# A fitted model's guesses (not first-principles results)

At the ML-r2SCAN with HSE06 band edges level, a Rh2Sn/AlGaN2(10-10) Schottky contact (remark: this method failed a lab check) shows an n-SBH of 2.29 eV.